Estimates, from a fitted model

# ML-estimated room-temperature thermal conductivity [W/(m K)]; ML-estimated melting point [K]; ML-estimated Debye temperature Θ_D [K]; ML-estimated Young's modulus [GPa]; ML-estimated bulk modulus [GPa]
LiBrO3 1.43 570 322 48 30.4
Pr2Ho6Zn3Te3S12 1.07 1600 246 73 62
Cd2Bi3Se2O9 1.09 1100 228 61 57
Cs3I6Bi2Cl2.76F0.24 0.190 830 115 17 12.9
AgBiTeO 0.61 1100 176 54 67
PbF1.5Br0.5 (Fm-3m, cubic) 0.60 880 171 45 50
K4PbCl6 (R-3c, rhombohedral) 0.67 830 180 21 15.9
Cd3Zn4Te13Bi4 0.60 970 163 40 31.0